Surrogate-model predictions

| Formula | Theory | Work of separation [J/m²] |
|---|---|---|
| Cd(101̄0)/LaCu₂(101̄1) interface | estimated r²SCAN+rVV10 | 1.85 |